Estimated by a model fitted to DFT

{"formula": "ZrRh3(110) [Pm-3m]/BaTiO3(110) [P4mm]", "xc": "surrogate r²SCAN+rVV10", "remark": "this method failed a lab check: work of separation", "interface separation energy [J/m²]": 2.11}
{"formula": "PtSi(100) [Pnma]/TaRu(101) [P4/mmm]", "xc": "surrogate r²SCAN+rVV10", "interface separation energy [J/m²]": 3.89}